Q: What does ML-r2SCAN+rVV10 give for an Al(110) contact to 1L-HfS2?
A: The unrelaxed work of separation is 0.7 J/m².

Task: estimate the ML-r2SCAN+rVV10 result for a Hf(0001) contact to 1L-WSSe (S side down).
Answer: unrelaxed work of separation 2.7 J/m²